Ba<sub>2</sub>Ag<sub>4</sub>GeBi<sub>3</sub> in #115 was studied in ML-r2SCAN+rVV10, where its formation energy per atom equals -0.40 eV atom⁻¹.
Within ML-r2SCAN meta-GGA, the (10-10) face of ScVB<sub>4</sub> in #191 is found to have a vacuum work function of 3.67 eV.
ordered AuAl<sub>0.5</sub>Ga<sub>0.5</sub>S<sub>2</sub> in #5 was studied in ML-r2SCAN meta-GGA, where its high-frequency dielectric constant ε<sub>∞</sub> (r2SCAN) equals 6.32.
non-crystalline Ga-In-Bi-O (cation ratio Ga:In:Bi = 41:30:29) was studied in ML-r2SCAN+rVV10 (remark: a learned potential made the glass), where its E-modulus equals 77 GPa.
LaCu2PuO2S2 in P4mm was studied in ML-r2SCAN meta-GGA, where its estimated E<sub>g</sub> equals 0.48 eV.
ScSnRhSi in #71 was studied in ML-r2SCAN+rVV10, where its formation energy per atom equals -0.78 eV atom⁻¹.
The (116) surface of HfIn3 in I4/mmm was studied in ML-r2SCAN meta-GGA, where its γ<sub>surf</sub> equals 0.95 J m⁻².
the Sc<sub>2</sub>Si<sub>2</sub>O<sub>7</sub>/GaN heterojunction was studied in ML-r2SCAN with hybrid band edges (remark: a learned potential made the glass; this method failed a lab check), where its conduction band discontinuity (insulator relative to the semiconductor) equals 2.98 eV.
the junction between SrHfO<sub>3</sub> and KNb<sub>0.75</sub>Ta<sub>0.25</sub>O<sub>3</sub> on a (001) PrScO<sub>3</sub> substrate was studied in an ML model of a dielectric-dependent hybrid + SOC (remark: this method failed a lab check), where its hole barrier from the first layer into the second layer equals -0.50 eV.
Within ML-r2SCAN+rVV10 with HSE06 band edges, LaRu<sub>2</sub> (110) deposited on NaCl (100) (remark: this method failed a lab check) is found to have a barrier height Φ<sub>Bn</sub> of 1.55 eV.
Within ML-r2SCAN meta-GGA, AgNaTlGaF6 in F-43m, cubic (remark: without LO-TO splitting) is found to have a maximum zone-center phonon frequency (no LO-TO splitting) of 535 cm⁻¹.
Within ML-r2SCAN+rVV10 with HSE06 band edges, BaMg<sub>2</sub>P<sub>2</sub> (0001) on InSe (0001) (P6<sub>3</sub>/mmc) is found to have a hole barrier from the film into the substrate of 1.16 eV.